Approximate values: calculated results with some random noise added.

In approximate DFT (r2SCAN), the Gibbs free energy of grain boundary segregation associated with B dissolved in Al at 600 K is -1.02 eV.
Based on approximate DFT (r2SCAN), the Gibbs free energy of grain boundary segregation for Zr in hcp Co at 400 K is estimated at -0.46 eV.
The approximate DFT (r2SCAN) data give the Gibbs free energy of grain boundary segregation for Ge dissolved in Co at 700 K as about -0.48 eV.
With approximate DFT (r2SCAN), the Gibbs free energy of grain boundary segregation for Y dissolved in Ta at 400 K is -1.48 eV.
In the case of Li in W at 700 K, the Gibbs free energy of grain boundary segregation from approximate DFT (r2SCAN) is -0.70 eV.
For P dissolved in Ta at 450 K, the approximate DFT (r2SCAN) Gibbs free energy of grain boundary segregation is about -1.87 eV.
In the approximate DFT (r2SCAN) description of Tc dissolved in Au at 500 K, the Gibbs free energy of grain boundary segregation is 0.0 eV.
For Bi in Ti at 450 K, approximate DFT (r2SCAN) gives the Gibbs free energy of grain boundary segregation as about -0.26 eV.
For the Gibbs free energy of grain boundary segregation for Ga dissolved in Pt at 800 K, the approximate DFT (r2SCAN) value is about -0.17 eV.
Next is Zr dissolved in Ir at 750 K, where approximate DFT (r2SCAN) puts the Gibbs free energy of grain boundary segregation at about -0.88 eV.
In approximate DFT (r2SCAN), the Gibbs free energy of grain boundary segregation associated with Zn dissolved in Pt at 650 K is about 0.22 eV.
If approximate DFT (r2SCAN) is used for O dissolved in Cu at 600 K, the resulting Gibbs free energy of grain boundary segregation is -0.8 eV.
For the Gibbs free energy of grain boundary segregation for In dissolved in Ag at 750 K, the approximate DFT (r2SCAN) value is about -0.05 eV.
According to approximate DFT (r2SCAN), the Gibbs free energy of grain boundary segregation for Sb dissolved in Mo at 400 K equals -1.13 eV.
For Tl in Ir at 500 K, the Gibbs free energy of grain boundary segregation at the approximate DFT (r2SCAN) level of theory is about -1.00 eV.
Within approximate DFT (r2SCAN), the Gibbs free energy of grain boundary segregation for Mn dissolved in Ru at 600 K comes to about -0.30 eV.
For Cl dissolved in Ti at 800 K, the approximate DFT (r2SCAN) Gibbs free energy of grain boundary segregation is about -0.06 eV.
